In place of calculations or measurements, all entries below give a machine-learned model's estimate of what the named method would yield. Some random noise has been added.

Result for Nb(110) on A-type sesquioxide-type La2O3(0001) with aluminum at a dose of 2.1e14 cm^-2 trapped beneath the film (remark: not checked against measurements), surrogate r2SCAN level, work of separation (relaxed separated slabs minus the joined interface, per unit area, with the impurity on its preferred side): 1.30 J/m².
For a single boron interstitial bound to a single N3V defect in diamond cubic Si (Fd-3m) (remark: all defects neutral), the incremental interstitial binding energy at the surrogate HSE06 level of theory is 2.61 eV.
Evaluating the dopant segregation energy for an interface between Ca5Ge3 and Si(100) containing palladium at an interstitial site (remark: an idealized interface) with surrogate r2SCAN gives -1.5 eV.
The predicted work of separation after relaxation for a film of Mo(110) on TaN-terminated ε-Fe2N-type Ta2N(10-11) with nitrogen at an areal density of 4.9 nm^-2 at the interface (remark: this method has passed no lab check, and failed one on pairs that react), using surrogate r2SCAN+rVV10, is 3.5 J/m².
Method: surrogate r2SCAN; property: interface segregation energy (referenced to the dopant inside the semiconductor, negative if the best interface site attracts it); structure: magnesium on a host lattice site sitting between the IrSn2 (relaxed from COD 9009019) film and the SiGe(100) surface (remark: an idealized interface); value: -2.6 eV.
For a niobium substitutional complexed with a zinc substitutional in Ge, surrogate HSE06 gives the binding energy (positive if they attract) (between neutral defects) as 0.6 eV.
We consider an extra molybdenum atom between lattice sites at the interface of TaGe2 (CrSi2 type) on Ge(111) (remark: an idealized interface), for which the surrogate r2SCAN segregation energy (best interface site versus semiconductor bulk, negative values favour pile-up) is -4.1 eV.
Surrogate r2SCAN | La(111) on rock salt-type TiN(001) with carbon at a dose of 9.5e14 cm^-2 where the two meet (remark: not checked against measurements) | relaxed work of separation (cost per unit area of detaching the film, with the impurity on the more favourable face) | 0.18 J/m²
For an extra chlorine atom between lattice sites at the interface of Zr5Ge3 on Si(100) (remark: an idealized interface), the energy of segregation (dopant at the optimal interface site minus dopant in the semiconductor) at the surrogate r2SCAN level of theory is -4.54 eV.
